Calculated results with some random noise added

approximate HSE06 gives Zr on Al's site next to interstitial N in 2H-AlN a binding energy for all-neutral constituents of 3.3 eV.

approximate HSE06 gives Mg on Si's site next to P on Si's site in quartz (SiO2) (space group P3221) (remark: the host may rearrange around Mg_Si–P_Si(+1); the host may rearrange around Mg_Si(0)) a binding energy of the +1 complex of 1.07 eV.

approximate HSE06 predicts that K on Sn's site next to interstitial H in alpha-SnO (space group P4/nmm) has a binding energy of the pair in charge state 0 of 0.44 eV.

approximate HSE06 gives substitutional La on the Hf site in the first coordination shell of La substituting for Zr in Hf0.5Zr0.5O2 in hafnia's polar orthorhombic form, with Hf and Zr in alternate (001) planes a binding energy of the complex formed via La_Hf(0) + La_Zr(0) → La_Hf–La_Zr(0) of 1.1 eV.

approximate HSE06 predicts that the first-neighbour pair formed by Si occupying one C site and the Si-on-C substitution in C (space group Fd-3m) has a binding energy, neutral complex from neutral partners of -3.08 eV.

approximate HSE06 gives Si occupying one Zr site in the first coordination shell of the Ga-on-Zr substitution in monoclinic ZrO2 a binding energy (positive if they attract) (between neutral defects) of 0.85 eV.

approximate HSE06 predicts that P on N's site next to interstitial F in wurtzite GaN (remark: F_i can rearrange into a lower defect) has a E_B (neutral) of 0.7 eV.

approximate HSE06 predicts that a complex of a calcium atom occupying an aluminum site and gallium at an aluminum site in α-Al2O3 (space group R-3c) (remark: some electrons of Ca_Al–Ga_Al(-3) may be the host's own; some electrons of Ga_Al(-2) may be the host's own) has an energy released by the reaction Ca_Al(-1) + Ga_Al(-2) → Ca_Al–Ga_Al(-3) of -0.44 eV.

approximate DFT-HSE06 predicts that B on Si's site next to vanadium (V, which isn't a vacancy) on Si's site in 4H-SiC (space group P63mc) has an association energy (positive means attraction) for B_Si^{-} + vanadium_Si^{-} -> (B_Si–vanadium_Si)^{2-} of -0.23 eV.

approximate HSE06 predicts that the first-neighbour pair formed by one Al atom in place of a host Si atom and the F_O substitutional defect in zircon, ZrSiO4 (remark: the host may rearrange around F_O(-1)) has an equilibrium binding energy at the host's own trapped electron's level of -0.47 eV.

approximate HSE06 gives substitutional Al on the Ge sublattice beside substitutional Al on the Ge sublattice in diamond-cubic Ge (space group Fd-3m) (remark: Al_Ge–Al_Ge(0) may not be converged) an association energy for Al_Ge(-1) + Al_Ge(-1) + 2 h⁺ → Al_Ge–Al_Ge(0) of 0.02 eV.

approximate HSE06 predicts that the Ge_Y substitutional defect directly beside an extra H atom between lattice sites in cubic Y2O3 has a complex binding energy for total charge -2 of -0.14 eV.

approximate HSE06 predicts that Sc on the Hf sublattice paired with the O vacancy at nearest-neighbour distance in o-HfO2 (space group Pca21) has a binding energy (positive if they attract) (Sc_Hf(-1) + v_O(+2) → Sc_Hf–v_O(+1)) of 1.32 eV.

approximate HSE06 gives P occupying one Si site directly beside Ti on the Hf sublattice in hafnon (HfSiO4) a fixed-charge binding energy (q = -3) of 0.34 eV.

approximate HSE06 predicts that a nearest-neighbor pair of a vacancy on the Mg site and a Ti_Mg substitution in B1 MgO has a fixed-charge binding energy for Ti_Mg(+2) + v_Mg(-1) → Ti_Mg–v_Mg(+1) of 1.22 eV.

approximate HSE06 predicts that Mg at a Ga site paired with N in place of one O atom in monoclinic Ga2O3 has a neutral complex dissociation energy of 1.42 eV.

approximate HSE06 gives the P_Ge substitutional defect as a nearest neighbour of one B atom in place of a host Si atom in zinc-blende SiGe (space group F-43m) (an ordered alloy) (remark: B_Si–P_Ge(0) can rearrange into a lower defect; B_Si(-1) can rearrange into a lower defect) a Fermi-level-dependent binding energy at the valence band's top of 0.39 eV.

approximate HSE06 gives a complex of an oxygen atom occupying a fluorine site and an extra, interstitial fluorine atom in fluorite CaF2 a binding energy (attraction positive) for O_F(0) + F_i(-1) → O_F–F_i(-1) of 0.05 eV.

approximate HSE06 gives the Ag_Zn-V_Zn complex in zinc-blende ZnS (remark: Ag_Zn–v_Zn(+1) can rearrange into a lower defect; the host may rearrange around Ag_Zn–v_Zn(+1); Ag_Zn–v_Zn can rearrange into a lower defect; the host may rearrange around v_Zn(+1)) a binding energy evaluated at the valence band's top of 0.63 eV.

approximate HSE06 predicts that F on O's site next to F on O's site in tetragonal SrTiO3 (remark: sensitive to the host's soft mode; the perfect host can distort, which the reference lacks) has a binding energy at E_F = the conduction band's bottom of -0.56 eV.

approximate HSE06 gives a H atom at an interstitial site beside Be in place of one Ga atom in In0.5Ga0.5As, with In and Ga in alternate (001) planes (the real alloy is mostly random) a pair binding energy (Be_Ga(-1) + H_i(+1) → Be_Ga–H_i(0)) of 0.04 eV.

approximate HSE06 predicts that the Be_B-C_N pair in BN (space group F-43m) has a fixed-charge binding energy for Be_B(-1) + C_N(-1) → Be_B–C_N(-2) of -1.91 eV.

approximate HSE06 gives Mg occupying one In site in the first coordination shell of the Be_In substitutional defect in zinc-blende InP a charge-neutral pair binding energy of 0.69 eV.

approximate HSE06 gives a Sb atom occupying a Si site next to a H interstitial in diamond cubic Si a fixed-charge binding energy (q = +2) of -0.55 eV.

approximate HSE06 gives N on Se's site next to N on Se's site in cubic ZnSe a binding energy (positive if they attract) (N_Se(-1) + N_Se(-1) → N_Se–N_Se(-2)) of -0.46 eV.

approximate HSE06 gives Hf on In's site next to Mg on In's site in c-In2O3 a charge-neutral pair binding energy of 2.28 eV.